Machine-learning estimates, not calculations

Formula  Functional  W_sep [J/m2]
NiGe (011)/ZrTe2 (0001)  ML-predicted r2SCAN+rVV10  0.55
Pm-3n V3Sn(111) on P63/mmc Tc(0001)  ML-predicted r2SCAN+rVV10  5.1